According to ML-HSE06, In₂TeO (I4₁/amd) has an estimated band gap of 0.00 eV.

According to ML-GW (G0W0 from r²SCAN), SnAl₆Mn₃Ba₃O₂₀ (C2/m) has an estimated band gap of 4.69 eV.

At the ML-HSE06+D3 level, Sb₂OSe₂ (C2/m) shows an estimated band gap of 1.38 eV.

At the ML-HSE06 level, MgV2I6 (C2/m) shows an estimated band gap of 3.59 eV.

According to ML-HSE06, HfAg₂Te₃ (C2/m) has an estimated band gap of 1.07 eV.

At the ML-G0W0 with spin-orbit coupling level, Pb2Ti2Cl7 (C2) shows an estimated band gap of 1.66 eV.

At the ML-HSE06 level, C₁₀H₁₄F₆N₂O₄V₂ (P1̄) shows an estimated band gap of 3.57 eV.

According to ML-GW (G0W0 from r²SCAN), zinc azide (P2₁/c) has an estimated band gap of 6.62 eV.

According to ML-HSE06, PbZn₇Si₈Sb₄As₁₂ (P1) has an estimated band gap of 0.76 eV.

At the ML-HSE06 level, C₁₇H₁₄ClFN₂O (P1̄) shows an estimated band gap of 3.71 eV.

At the ML-HSEsol level, LaBiO3 (R3c) shows an estimated band gap of 4.30 eV.

According to ML-HSE06, copper(II) metaphosphate (P2₁/c) has an estimated band gap of 4.33 eV.